ML estimates for possibly hypothetical materials.

Calculations on C$_6$H$_5$ClN$_2$O$_2$ in No. 4 with ML-r²SCAN + spin-orbit coupling yield a valence-band spin splitting Δ$_v$ of 0.02 meV.
With ML-r²SCAN + spin-orbit coupling, we obtain for Nb$_2$CdHClO$_5$ in No. 35 a valence-band spin splitting Δ$_v$ of 4.64 meV.